Calculated results with some random noise added

crystal, system, theory, "energy lowering upon pairing, Si_Ga(+1) + Ti_Ga(0) → Si_Ga–Ti_Ga(+1) [eV]"
monoclinic Ga2O3, nearest-neighbor pair of Ti replacing a Ga atom and Si replacing a Ga atom, approximate HSE06, -0.18